Machine-learning estimates, not calculations

Q: What does ML-r2SCAN+rVV10 give for CsCl-type TbZn(111) covered by cubic SrHg(111)?
A: The interface separation energy is 1.88 J/m2.

Q: What does ML-r2SCAN+rVV10 give for orthorhombic NiGe(101) covered by orthorhombic PtGe₂(010)?
A: The interface separation energy is 2.1 J/m2.

Q: What does ML-r2SCAN+rVV10 give for Pm-3m HfIr3(100) on I4/mmm Tb2O2Te(103) (remark: this method failed a lab check: work of separation)?
A: The interface separation energy is 2.22 J/m2.

Task: estimate the ML-r2SCAN+rVV10 result for Im-3m Na(110) on Imma BaPbO3(121) (remark: this method failed a lab check: work of separation).
Answer: interface separation energy 2.11 J/m2